Approximate values from a learned model for known or invented materials.

compound & symmetry & case & method & remark & result \\
\hline
HfGe2 (010) covered by NiGe (001) & - & - & ML-r2SCAN+rVV10 & this method failed a lab check & work of interfacial separation 2.6 J m⁻² \\
Tl3CeBr6 & P2_1/c & - & ML-HSE06 & - & ion-clamped dielectric constant 3.7 \\
Ba6Ca3Zn8Ga9Au4 & P-3m1 & - & ML-r²SCAN & - & plasma frequency ωp 3.0 eV \\
In0.6875Ga0.3125As0.6875Sb0.3125/In0.9375Al0.0625P on In0.9375Al0.0625As(001) & - & - & ML-HSE06 + spin-orbit coupling & this method failed a lab check & valence band offset of In0.6875Ga0.3125As0.6875Sb0.3125 with respect to In0.9375Al0.0625P 0.6 eV \\
Ni2O2(WO3) & P-1 & - & ML-r²SCAN & - & shear modulus G 61 GPa \\
LaHfAu & P-62m & (11-20) face & ML-r²SCAN & - & surface energy per unit area 1.2 J m⁻² \\
amorphous As43Se33Te24 & - & - & an ML model of a learned potential & - & mass density (ρ) 4.7 g/cm3 \\
KTa0.5Nb0.5O3–Ba0.5Pb0.5SnO3 heterointerface on LaScO3(001) & - & - & an ML model of a dielectric-dependent hybrid + spin-orbit coupling & this method failed a lab check & valence band offset of KTa0.5Nb0.5O3 with respect to Ba0.5Pb0.5SnO3 0.0 eV \\
a-Nb0.42Ti0.36Si0.22O2.21 & - & - & ML-r2SCAN+rVV10 & a learned potential made the glass & ΔE_form -3.0 eV/atom \\
GaAlAs2 & R3m & Te dopant on an As site, in the growth that favours it most & ML-r2SCAN with HSE06 band edges & further charges may be stable & E_form (EF at midgap) 0.5 eV \\
ZrNi2Ga on top of AlGaAs2 (110) & - & - & ML-r2SCAN with HSE06 band edges & this method failed a lab check & Schottky barrier height for electrons 0.8 eV \\
DyAlO3 & P63cm & Al on Dy's site & ML-r2SCAN with HSE06 band edges & further charges may be stable; 4f levels left out & (+/0) charge transition level above the VBM 1.0 eV \\